Surrogate-model predictions

When Fe substituting for Sr complexed with Zr substituting for Ti in tetragonal SrTiO3 is calculated with surrogate HSE06 (remark: shallow levels aren't counted), the (0/-) defect level above the top of the valence band is 2.97 eV.
When F substituting for N complexed with Na at an interstitial site in zincblende BN is calculated with ML-predicted HSE06 (remark: shallow levels aren't counted), the (+/-) defect level above the top of the valence band is 4.37 eV.
When Ca substituting for W complexed with Cu substituting for W in 2H-WSe2 is calculated with surrogate HSE06 (remark: shallow levels aren't counted), the (-/2-) defect level above the top of the valence band is 0.83 eV.
We ran surrogate HSE06 on substitutional Sb complexed with a C self-interstitial in diamond (C) (remark: shallow levels aren't counted) and found that its (2+/+) defect level above the top of the valence band is 0.09 eV.
When Ag substituting for Zr complexed with C substituting for O in monoclinic ZrO2 [P2_1/c, #14] is calculated with surrogate HSE06 (remark: shallow levels aren't counted), the (3+/+) defect level above the top of the valence band is 2.46 eV.
When As substituting for Al complexed with an Al-site vacancy in wurtzite AlN [P6_3mc, #186] is calculated with ML-predicted HSE06 (remark: shallow levels aren't counted), the (2+/+) defect level above the top of the valence band is 0.73 eV.
When Ti on Be's site next to interstitial N in wurtzite BeO [P63mc] is calculated with ML-estimated HSE06 (remark: shallow levels aren't counted), the (-/2-) defect level above the top of the valence band is 7.42 eV.
When an Al self-interstitial complexed with Be at an interstitial site in theta-Al2O3 [C2/m, #12] is calculated with ML-estimated HSE06 (remark: shallow levels aren't counted), the (3+/2+) defect level above the top of the valence band is 4.35 eV.
We ran estimated HSE06 on Re on Cu's site next to Ti on Cu's site in Cu2O [Pn-3m] (remark: shallow levels aren't counted) and found that its (3+/2+) defect level above the top of the valence band is 0.28 eV.
We ran ML-HSE06 on Nb substituting for Zn complexed with Y substituting for Zn in zincblende ZnTe (remark: shallow levels aren't counted) and found that its (+/0) defect level above the top of the valence band is 1.51 eV.
We ran estimated HSE06 on In substituting for Hf complexed with Sr substituting for Hf in HfO2 [Pca2_1, #29] (remark: shallow levels aren't counted) and found that its (0/-) defect level above the top of the valence band is 0.85 eV.
We ran ML-estimated HSE06 on Be substituting for C complexed with Cl substituting for C in 4H-SiC (remark: shallow levels aren't counted) and found that its (+/0) defect level above the top of the valence band is 2.54 eV.
We ran ML-estimated HSE06 on In substituting for Zn complexed with Cu at an interstitial site in wurtzite ZnO (remark: shallow levels aren't counted) and found that its (3+/2+) defect level above the top of the valence band is 0.32 eV.
When Cd substituting for Ga complexed with a Ga-site vacancy in beta-Ga2O3 [C2/m, #12] is calculated with surrogate HSE06 (remark: shallow levels aren't counted), the (3-/4-) defect level above the top of the valence band is 2.59 eV.
When Si on O's site next to Y on Sn's site in α-SnO [P4/nmm] is calculated with ML-HSE06 (remark: shallow levels aren't counted), the (5+/3+) defect level above the top of the valence band is 0.06 eV.
We ran ML-HSE06 on Be substituting for Si complexed with C substituting for Si in beta-Si3N4 (remark: shallow levels aren't counted) and found that its (-/2-) defect level above the top of the valence band is 2.09 eV.
When an As-on-Ga antisite complexed with Be substituting for Ga in zincblende GaAs is calculated with estimated HSE06 (remark: shallow levels aren't counted), the (+/0) defect level above the top of the valence band is 0.71 eV.
When N substituting for F complexed with N substituting for F in fluorite CaF2 is calculated with ML-predicted HSE06 (remark: shallow levels aren't counted), the (2+/+) defect level above the top of the valence band is 2.86 eV.
When Y substituting for Ge complexed with K at an interstitial site in alpha-quartz GeO2 is calculated with surrogate HSE06 (remark: shallow levels aren't counted), the (+/0) defect level above the top of the valence band is 1.33 eV.
We ran ML-predicted HSE06 on Li substituting for Zn complexed with S substituting for O in InGaZnO4 [P2/m, #10] (alloy in an ordered configuration) (remark: shallow levels aren't counted) and found that its (4+/3+) defect level above the top of the valence band is 0.35 eV.
When Hf substituting for Mg complexed with Ti substituting for Mg in MgO [Fm-3m, #225] is calculated with surrogate HSE06 (remark: shallow levels aren't counted), the (0/-) defect level above the top of the valence band is 6.5 eV.
We ran ML-estimated HSE06 on Lu substituting for Sn complexed with Zn substituting for Sn in rutile SnO2 (remark: shallow levels aren't counted) and found that its (0/-) defect level above the top of the valence band is 1.09 eV.
We ran ML-estimated HSE06 on Ag substituting for Si complexed with S substituting for O in alpha-quartz SiO2 [P3_221, #154] (remark: shallow levels aren't counted) and found that its (3+/2+) defect level above the top of the valence band is 0.64 eV.
We ran ML-predicted HSE06 on B on La's site next to interstitial Cl in hexagonal La2O3 [P-3m1] (remark: shallow levels aren't counted) and found that its (0/-) defect level above the top of the valence band is 2.65 eV.